Estimates, from a fitted model

For each compound: ML-estimated elastic stiffness constant C44 [GPa]; ML-estimated formation enthalpy per atom [eV/atom]; ML-estimated atomic volume [Å³]; ML-estimated melting point [K]; ML-estimated thermal expansion coefficient [10⁻⁶ K⁻¹]
SrEu<sub>2</sub>Mg<sub>16</sub> | 20.7, -0.09, 27.0, 900, 21
F<sub>2</sub> | 1.66, -0.22, 15.15, 78, 44
Ca3Te4O11 | 23.7, -2.02, 16.52, 1200, 16
LuAg | 40.2, -0.28, 22.1, 1500, 15
NaCl<sub>0.9</sub>Br<sub>0.1</sub> | 12.5, -2.10, 23.0, 1000, 40
germanium carbide | 178, 0.12, 11.92, 2000, 3.4
Sr<sub>0.95</sub>Ba<sub>0.05</sub>ClF [P4/nmm] | 27.2, -3.62, 20.2, 1300, 25
Pb<sub>3</sub>CoNb<sub>2</sub>O<sub>9</sub> | 54, -2.04, 13.28, 1500, 10
LiMnF<sub>3</sub> | 32.8, -3.05, 11.24, 1100, 20
C<sub>0.4</sub>N<sub>3.6</sub>Si<sub>3</sub> | 120, -1.13, 10.65, 2200, 3.2
Gd<sub>0.9</sub>P<sub>0.1</sub> | 26.7, -0.41, 30.9, 1500, 13
Pd0.8Ru0.2 | 102, 0.07, 14.47, 1600, 11
BaLiCl<sub>3</sub> | 17.7, -2.63, 23.8, 940, 36
Ba1.94C0.06SrV2O8 | 31.6, -3.05, 15.32, 1800, 15
Zn2Sn [Fm-3m] | 26.8, -0.01, 20.8, 600, 19
Ag7O4 | 10.2, -0.11, 16.98, 1100, 6.5